Machine-learning estimates, not calculations

| crystal | space group | system | theory | remark | result |
|---|---|---|---|---|---|
| c-boron nitride | - | (Ca_B + Nb_B) complex | ML-estimated HSE | shallow levels aren't counted | (0/+) defect level above the top of the valence band 3.48 eV |
| α-tin monoxide | P4/nmm, tetragonal | (K_Sn + Sc_Sn) complex | ML-predicted HSE | shallow levels aren't counted | (2-/0) defect level above the top of the valence band 0.57 eV |
| HZO | Pc, monoclinic | (S_O + Ti_Hf) complex, ordered mixed crystal | ML-HSE | shallow levels aren't counted | (2+/4+) defect level above the top of the valence band 1.78 eV |
| rhombohedral lanthanum aluminate | - | (Ta_Al + Ni_i) complex | estimated HSE | shallow levels aren't counted | (5+/6+) defect level above the top of the valence band 0.25 eV |
| cubic diamond (carbon) | - | (Mg_C + Cr_i) complex | ML-HSE | shallow levels aren't counted | (0/+) defect level above the top of the valence band 2.02 eV |
| α-alumina | - | (Na_Al + Sr_Al) complex | ML-HSE | shallow levels aren't counted | (3-/2-) defect level above the top of the valence band 2.47 eV |
| alpha-quartz silica | - | (Ga_O + Zr_Si) complex | ML-estimated HSE | shallow levels aren't counted | (2+/3+) defect level above the top of the valence band 1.81 eV |
| m-zirconia | - | (W_Zr + Fe_i) complex | surrogate HSE | shallow levels aren't counted | (0/+) defect level above the top of the valence band 3.72 eV |
| baddeleyite-type hafnium oxide | - | (Vac_Hf + N_i) complex | ML-HSE | shallow levels aren't counted | (-/+) defect level above the top of the valence band 1.95 eV |
| wurtzite gallium nitride | - | (Ca_Ga + Na_Ga) complex | estimated HSE | shallow levels aren't counted | (-/0) defect level above the top of the valence band 1 eV |
| 2H-tungsten diselenide | - | (Mg_W + Nb_W) complex | ML-estimated HSE | shallow levels aren't counted | (2-/-) defect level above the top of the valence band 0.88 eV |
| β-silicon carbide | - | (Al_C + N_i) complex | ML-estimated HSE | shallow levels aren't counted | (0/+) defect level above the top of the valence band 1.11 eV |